Learned estimates of DFT results for real and hypothetical materials (not calculations)

Compound	Method	Remark	Density [g/cm3]
amorphous Co₃₆Nb₁₀B₅₄	ML-r²SCAN	a learned potential made the glass	7.2
amorphous (P₂O₅)₀.₃₆₈(BaO)₀.₅₂₉(Al₂O₃)₀.₁₀₃	ML-r2SCAN+rVV10	a learned potential made the glass	3.9
amorphous Si₀.₈₅Mg₀.₁₅O₁.₅₃₆N₀.₂₀₉	ML-r2SCAN+rVV10	a learned potential made the glass	2.5
melt-quenched amorphous tantalum silicon hafnium oxide (Si/(Ta+Si+Hf) = 0.31, Hf/(Ta+Si+Hf) = 0.04)	ML-r2SCAN+rVV10	a learned potential made the glass	5.9
amorphous Ge₁₁Si₆₃Sb₁₂Te₁₄	ML-r2SCAN+rVV10	a learned potential made the glass	4.1
amorphous W₀.₆₄B₀.₃₆O₁.₄₄₂N₀.₆₇₉	ML-r2SCAN+rVV10	a learned potential made the glass	6.2
amorphous Fe₈₂Nb₁₀Hf₈	ML-r²SCAN	a learned potential made the glass	8.7
amorphous Hf₀.₇W₀.₃O₁.₅₀₆N₀.₅₂₉	ML-r2SCAN+rVV10	a learned potential made the glass	8.8